# Machine-learning estimates (not simulated directly)

Within ML-r2SCAN+rVV10, La$_{4}$Cu$_{3}$Bi$_{8}$ (space group P$\bar{4}$m2, no. 115) is found to have an interband ε2 (0.5 eV) of 51.
Within ML-r2SCAN+rVV10 shifted to the HSE06 gap, LiReO$_{2}$F$_{4}$ (space group P$\bar{4}$2$_{1}$m, no. 113) is found to have an onset of direct absorption at 1 per μm of 5.12 eV.
Al5Zn6Cu4Sb5N20 (space group P2) was studied in ML-r2SCAN+rVV10 and r2SCAN, where its mean longitudinal polar phonon equals 69.9 meV.
Sr$_{2}$AcAu$_{3}$Ge$_{4}$ (space group P$\bar{4}$m2, no. 115) was studied in ML-DFT-r2SCAN, where its interband ε2 (2 eV) equals 14.5.
Within ML-r2SCAN shifted to the HSE06 gap, RbAl(CO3)(OH)2 (space group Imma) is found to have a Abbe number of 77.
K$_{2}$Rh$_{2}$SnO$_{6}$ (space group C2/m, no. 12) was studied in ML-DFT-r2SCAN, where its formation energy with spin-orbit coupling equals -1.52 eV/atom.
Cmcm YGe3(021) on P4/mcc NbTe4(100) was studied in ML-r2SCAN+rVV10, where its shortest distance across equals 2.61 Å.
C$_{10}$H$_{10}$Li$_{2}$O$_{8}$S$_{2}$ (space group P2$_{1}$/c, no. 14) was studied in ML-r2SCAN+rVV10 shifted to the HSE06 gap, where its estimated onset above band gap equals 0.074 eV.
Within ML-DFT-r2SCAN, SrMg$_{2}$AgSb (space group I4mm, no. 107) (remark: probably metallic, and in good metals electrons carry most of the heat) is found to have a minimum lattice thermal conductivity of 0.535 W/(m K).
Within ML-DFT-r2SCAN, YLuNi6O4F4 (space group P4/nmm) is found to have a Young's modulus of 133 GPa.
Within ML-DFT-r2SCAN, RhPt$_{4}$Mg (space group C2/m, no. 12) is found to have an elastic constant (C33) of 337 GPa.
antimony sulfide (space group R$\bar{3}$m, no. 166) was studied in ML-rev-vdW-DF2, where its volume equals 24.4 Å³ per atom.